Estimated by a model fitted to DFT

formula & symmetry & system & method & result \\
\hline
wurtzite GaN & P63mc & La_Ga-Ga_i pair & ML-HSE06 & binding energy (positive if they attract) (La_Ga(0) + Ga_i(+1) → La_Ga–Ga_i(+1)) 0.46 eV \\
InGaZnO4 & P2/m & complex of beryllium on the zinc site and silicon substituting for zinc, an ordered alloy & ML-HSE06 & E_B (neutral) 0.15 eV \\
monoclinic HfO2 & P21/c & oxygen interstitial beside a Cu_i interstitial & ML-predicted HSE06 & association energy for Cu_i(+2) + O_i(+1) → Cu_i–O_i(+3) -0.01 eV \\
4H-SiC & - & single B atom replacing Si paired with the Ag-on-Si substitution at nearest-neighbour distance & surrogate HSE06 & fixed-charge binding energy (q = +1) 0.8 eV \\
wurtzite AlN & P63mc & C_N substitutional defect paired with a single Nb atom replacing Al at nearest-neighbour distance & ML-predicted HSE06 & binding energy (positive if they attract) (C_N(0) + Nb_Al(+2) → C_N–Nb_Al(+2)) 0.39 eV \\
zinc-blende GaAs & F-43m & nearest-neighbor pair of a Cl_i interstitial and a gallium vacancy & surrogate HSE06 & binding energy of the pair in charge state 0 1.8 eV \\
silicon & - & substitutional Ge on the Si site as a nearest neighbour of Pd at a site normally held by Si & estimated HSE06 & binding energy (Fermi level at the conduction band's bottom) 0.01 eV \\
beta-Ga2O3 & C2/m & B on Ga's site next to N on O's site & estimated HSE06 & charge-neutral pair binding energy 0.2 eV \\
α-quartz SiO2 & - & interstitial Be next to interstitial Si & surrogate HSE06 & binding energy (positive if they attract) (Be_i(+2) + Si_i(0) → Be_i–Si_i(+2)) 1.22 eV \\
rock-salt MgO & - & Fe_Mg-Hf_Mg pair & ML-estimated HSE06 & energy gain upon Fe_Mg(0) + Hf_Mg(+2) → Fe_Mg–Hf_Mg(+2) 0.23 eV \\
zinc-blende InP & F-43m & nearest-neighbor pair of a S_P substitution and Li replacing an In atom & ML-HSE06 & binding energy of the 0 complex 0.77 eV \\
α-Al2O3 & - & Y_Al-Co_i pair & surrogate HSE06 & binding energy (positive if they attract) (Y_Al(0) + Co_i(+1) → Y_Al–Co_i(+1)) 0.24 eV \\
bixbyite In2O3 & - & Ga on In's site next to P on O's site & estimated HSE06 & binding energy with pair and constituents neutral 0.75 eV \\
ceria (CeO2) & Fm-3m & nearest-neighbour configuration of one K atom in place of a host Ce atom and the Ni_i defect & surrogate HSE06 & binding energy (positive if they attract) (K_Ce(-3) + Ni_i(+2) → K_Ce–Ni_i(-1)) 1.42 eV \\